Machine-learning estimates, not calculations

- rock-salt KF(100) with a hexagonal Hf(10$\bar{1}$1) overlayer: ML-estimated r²SCAN+rVV10 (remark: this method failed a lab check: work of separation) ideal work of separation 0.63 J/m^2
- cubic GaP(110) with a cubic FeCo(110) overlayer: ML-estimated r²SCAN+rVV10 (remark: this method failed a lab check: work of separation) ideal work of separation 2.56 J/m^2
- tetragonal Hf$_3$Te$_2$(001) with a tetragonal Mo$_2$B(001) overlayer: ML-estimated r²SCAN+rVV10 ideal work of separation 1.63 J/m^2
- layered antiperovskite Na$_4$OI$_2$(001) with a cubic LaNi$_2$(100) overlayer: ML-estimated r²SCAN+rVV10 (remark: this method failed a lab check: work of separation) ideal work of separation 0.4 J/m^2
- Cu(001) on β-YF3-type YF$_3$(111): ML-estimated r²SCAN+rVV10 (remark: this method failed a lab check: a work of adhesion's change between two substrates) ideal work of separation 0.6 J/m^2
- tetragonal BaMoO$_4$(001) with a Ruddlesden-Popper Ba$_2$ZrS$_4$(001) overlayer: ML-estimated r²SCAN+rVV10 ideal work of separation 0.51 J/m^2
- tetragonal TmOI(001) with an orthorhombic V$_2$B$_3$(010) overlayer: ML-estimated r²SCAN+rVV10 (remark: this method failed a lab check: work of separation) ideal work of separation 0.86 J/m^2
- AgMg(110) on MgWO4(−111) (wolframite structure): ML-estimated r²SCAN+rVV10 (remark: this method failed a lab check: a work of adhesion's change between two substrates) ideal work of separation 0.89 J/m^2
- P-6m2 NbN(10-10) on P-3m1 BaMg2Bi2(0001): ML-estimated r²SCAN+rVV10 (remark: this method failed a lab check: work of separation) ideal work of separation 1.01 J/m^2
- P6/mmm AlB2(10-11) on R-3c LaAlO3(10-14): ML-estimated r²SCAN+rVV10 (remark: this method failed a lab check: work of separation) ideal work of separation 1.61 J/m^2
- P4/mmm FePt(100) on P63/mmc LaSeF(10-12): ML-estimated r²SCAN+rVV10 (remark: this method failed a lab check: work of separation) ideal work of separation 1.75 J/m^2
- monoclinic MoO$_2$(100) with an orthorhombic CuTe(001) overlayer: ML-estimated r²SCAN+rVV10 ideal work of separation 0.44 J/m^2
- I4/mmm In(110) on P-3m1 Ho2O2Se(01-11): ML-estimated r²SCAN+rVV10 (remark: this method failed a lab check: work of separation) ideal work of separation 0.71 J/m^2
- P21/c MoO2(10-1) on R-3m NaRhO2(0001): ML-estimated r²SCAN+rVV10 (remark: this method failed a lab check: work of separation) ideal work of separation 1.26 J/m^2
- rhombohedral NiS(11$\bar{2}$0) with a hexagonal Ru(10$\bar{1}$1) overlayer: ML-estimated r²SCAN+rVV10 ideal work of separation 3.13 J/m^2
- Ag(111) on MnP-type PtSi(111): ML-estimated r²SCAN+rVV10 (remark: this method has passed no lab check, and failed one on pairs that react) ideal work of separation 2.1 J/m^2
- cubic YPt$_3$(110) with a rhombohedral Ni$_3$S$_2$(10$\bar{1}$1) overlayer: ML-estimated r²SCAN+rVV10 ideal work of separation 2.59 J/m^2
- Ccce AuSn4(010) on Pm-3m BaSnO3(100): ML-estimated r²SCAN+rVV10 (remark: this method failed a lab check: work of separation) ideal work of separation 0.93 J/m^2
- pyrochlore Bi$_2$Ir$_2$O$_7$(100) with a tetragonal NbAs(001) overlayer: ML-estimated r²SCAN+rVV10 ideal work of separation 3.44 J/m^2
- Pd(001) on Ni2B(112) (CuAl2 structure): ML-estimated r²SCAN+rVV10 (remark: this method has passed no lab check, and failed one on pairs that react) ideal work of separation 3.88 J/m^2
- Fm-3m NiO(100) on I4/mmm Ca4Sb2O(001): ML-estimated r²SCAN+rVV10 ideal work of separation 0.83 J/m^2
- P63/mmc Zr(10-11) on R-3m KLaTe2(01-12): ML-estimated r²SCAN+rVV10 (remark: this method failed a lab check: work of separation) ideal work of separation 1.32 J/m^2
- orthorhombic ThS$_2$(100) with a tetragonal Rb$_2$CaH$_4$(001) overlayer: ML-estimated r²SCAN+rVV10 ideal work of separation 0.24 J/m^2
- AgMg(110) on HfC(001) (rock salt structure): ML-estimated r²SCAN+rVV10 (remark: this method has passed no lab check, and failed one on pairs that react) ideal work of separation 1.69 J/m^2